Estimated by a model fitted to DFT

We ran ML-r²SCAN+rVV10 on hexagonal CdSe(10-10) with a hexagonal Mg(0001) overlayer (remark: this method failed a lab check: work of separation) and found that its work per unit area to separate the interface into two free surfaces is 0.8 J m-2. When hexagonal WC(11-20) with a hexagonal Pt2Ge(11-21) overlayer is calculated with ML-r²SCAN+rVV10, the work per unit area to separate the interface into two free surfaces is 4 J m-2.